According to ML-DFT (r2SCAN), orthorhombic Ca<sub>2</sub>Co<sub>9</sub>Bi<sub>8</sub>As<sub>4</sub>P<sub>4</sub>Rh<sub>6</sub> (space group Fmmm, #69) has a ρ·λ of 30 ×10⁻¹⁶ Ω m².
According to ML-r2SCAN+rVV10, monoclinic Y<sub>6</sub>GeSb<sub>2</sub>Se<sub>3</sub> (space group C2/m, #12) has a ρ·λ of 25 ×10⁻¹⁶ Ω m².
According to ML-DFT (r2SCAN), tetragonal Fe<sub>3</sub>HGa<sub>12</sub> (space group P4/mmm, #123) has a ρ·λ of 27 ×10⁻¹⁶ Ω m².
At the ML-DFT (r2SCAN) level, Sc6Fe23 (space group Fm-3m) shows a ρ·λ of 24 ×10⁻¹⁶ Ω m².
According to ML-DFT (r2SCAN), monoclinic Bi<sub>2</sub>GaPd<sub>8</sub> (space group C2/m, #12) has a ρ·λ of 17 ×10⁻¹⁶ Ω m².
At the ML-DFT (r2SCAN) level, cubic ZnIrCoFe (space group F-43m, #216) shows a ρ·λ of 12 ×10⁻¹⁶ Ω m².
According to ML-DFT (r2SCAN), orthorhombic Ru<sub>2</sub>TaY (space group Imm2, #44) has a ρ·λ of 19 ×10⁻¹⁶ Ω m².
At the ML-DFT (r2SCAN) level, rhombohedral Sc<sub>2</sub>NBi (space group R-3m, #166) shows a ρ·λ of 13 ×10⁻¹⁶ Ω m².
At the ML-DFT (r2SCAN) level, trigonal Ru<sub>2</sub>ScLaAs<sub>2</sub> (space group P-3m1, #164) shows a ρ·λ of 16 ×10⁻¹⁶ Ω m².
According to ML-DFT (r2SCAN), tetragonal Ga<sub>3</sub>Zn<sub>4</sub>CuMg<sub>2</sub> (space group P-4m2, #115) has a ρ·λ of 12 ×10⁻¹⁶ Ω m².
According to ML-DFT (r2SCAN), tetragonal FeTiY<sub>2</sub>Si<sub>2</sub> (space group P-4m2, #115) has a ρ·λ of 33 ×10⁻¹⁶ Ω m².
According to ML-DFT (r2SCAN), Na2Cu4AlIr3 (space group P-4m2) has a ρ·λ of 17 ×10⁻¹⁶ Ω m².